Machine-learning estimates.

We ran ML-r2SCAN+rVV10 on GdH₃O₆Po₂Pt in No. 160 and found that its predicted band gap is 2.01 eV.
When BiGd₃O₁₄Rh₄ in No. 166 is calculated with ML-r2SCANh, the formation energy is -1.96 eV/atom.
We ran ML-r2SCAN+rVV10 with HSE06 band edges on the Au (111)/1L-SnSe₂ junction (remark: this method failed a lab check) and found that its electron barrier is 0.04 eV.
When the (100) surface of ZnMo3S4 in P-1 (from the bulk band edges) is calculated with ML-hybrid DFT (HSE06), the ionization potential is 5.44 eV.